Calculated results with some random noise added

Crystal & Space group & Case & Method & Remark & Result \\
\hline
polar orthorhombic HfO₂ & Pca2₁, No. 29 & pair made of an O vacancy and a substitutional C impurity at the O site & approximate HSE06 & - & binding energy Eb (energy released on pairing) for C_O′′ + V_O× ⇌ (C_O–V_O)′′ 0.5 eV \\
GaN & - & pair made of a N vacancy and a substitutional In impurity at the Ga site & approximate HSE06 & - & binding energy Eb (energy released on pairing) for In_Ga× + V_N× ⇌ (In_Ga–V_N)× 0.98 eV \\
h-BN & P63/mmc & C on N's site next to O on N's site & approximate HSE06 & - & binding energy Eb (energy released on pairing) for C_N× + O_N• ⇌ (C_N–O_N)• 0.21 eV \\
C & Fd3̄m, No. 227 & pair made of a Sn substitutional and a N substitutional & approximate HSE06 & - & binding energy Eb (energy released on pairing) for Fermi level in the middle of the gap 1.33 eV \\
theta-Al₂O₃ & C2/m, No. 12 & pair made of an O vacancy and a substitutional Ga impurity at the Al site & approximate HSE06 & - & binding energy Eb (energy released on pairing) for Fermi level in the middle of the gap 1.07 eV \\
Si & - & pair made of a Zn substitutional and a Zn substitutional & approximate HSE06 & - & binding energy Eb (energy released on pairing) for Zn_Si× + Zn_Si× ⇌ (Zn_Si–Zn_Si)× 1.08 eV \\
2H-MoS₂ & P6₃/mmc, No. 194 & pair made of a Mo vacancy and a substitutional Ti impurity at the Mo site & approximate HSE06 & - & binding energy Eb (energy released on pairing) for neutral defects 1.06 eV \\
diamond-cubic Ge & Fd-3m & S on Ge's site next to S on Ge's site & approximate HSE06 & - & binding energy Eb (energy released on pairing) for neutral defects 1.82 eV \\
4H-SiC & P63mc & N on C's site next to P on Si's site & approximate HSE06 & - & binding energy Eb (energy released on pairing) for neutral defects 1.02 eV \\
β-Ga₂O₃ & - & pair made of the O self-interstitial and H in an interstitial position & approximate HSE06 & - & binding energy Eb (energy released on pairing) for Hᵢ• + Oᵢ′′ ⇌ (Hᵢ–Oᵢ)′ 1.48 eV \\
cubic Y₂O₃ & - & pair made of a substitutional Hf impurity at the Y site and a substitutional Hf impurity at the Y site & approximate HSE06 & - & binding energy Eb (energy released on pairing) for Hf_Y′ + Hf_Y× ⇌ (Hf_Y–Hf_Y)′ 0.36 eV \\
α-quartz SiO₂ & - & pair made of H in an interstitial position and a substitutional Mg impurity at the Si site & approximate HSE06 & Mg_Si–H_i(-3) is lower with its parts further apart; the host may rearrange around Mg_Si–H_i(-3); Mg_Si–H_i(-3) may not be converged & binding energy Eb (energy released on pairing) for Mg_Si′′ + Hᵢ′ ⇌ (Mg_Si–Hᵢ)′′′ -1.59 eV \\
InGaZnO₄ & P2/m, No. 10 & pair made of an In vacancy and a substitutional Al impurity at the Ga site, long-range-ordered alloy & approximate HSE06 & Al_Ga–v_In can rearrange into a lower defect & binding energy Eb (energy released on pairing) for Fermi level at the conduction band minimum 0.29 eV \\
HfZrO₄ & Pc, No. 7 & pair made of a substitutional Ta impurity at the Hf site and a substitutional La impurity at the Zr site, long-range-ordered alloy & approximate HSE06 & - & binding energy Eb (energy released on pairing) for La_Zr′ + Ta_Hf× ⇌ (La_Zr–Ta_Hf)′ -0.16 eV \\
InP & - & pair made of a P vacancy and a substitutional C impurity at the P site & approximate HSE06 & - & binding energy Eb (energy released on pairing) for neutral defects 1.77 eV \\
cubic In₂O₃ & - & pair made of a substitutional Ti impurity at the In site and a substitutional N impurity at the O site & approximate HSE06 & - & binding energy Eb (energy released on pairing) for N_O′ + Ti_In• ⇌ (N_O–Ti_In)× 0.37 eV \\
monoclinic ZrO₂ & - & pair made of a substitutional Y impurity at the Zr site and a substitutional Ga impurity at the Zr site & approximate HSE06 & the host may rearrange around Ga_Zr–Y_Zr(0); the host may rearrange around Ga_Zr(+1) & binding energy Eb (energy released on pairing) for Ga_Zr• + Y_Zr′ ⇌ (Ga_Zr–Y_Zr)× 1.65 eV \\
GaAs & - & pair made of H in an interstitial position and an As-on-Ga antisite defect & approximate HSE06 & - & binding energy Eb (energy released on pairing) for As_Ga× + Hᵢ• ⇌ (As_Ga–Hᵢ)• 1.74 eV \\
AlN & - & pair made of a substitutional Li impurity at the Al site and a substitutional Ca impurity at the Al site & approximate HSE06 & - & binding energy Eb (energy released on pairing) for Ca_Al× + Li_Al× ⇌ (Ca_Al–Li_Al)× 1.11 eV \\
cubic BAs & - & pair made of H in an interstitial position and a substitutional Be impurity at the B site & approximate HSE06 & - & binding energy Eb (energy released on pairing) for Be_B′ + Hᵢ′ ⇌ (Be_B–Hᵢ)′′ -0.19 eV \\